Surrogate-model predictions

film of Ba4As2O(001) (I4/mmm) on HfZrO4(001) (P21) [ferroelectric hafnia (100)] by estimated r2SCAN+rVV10 => work of separation per unit area 1.01 J/m^2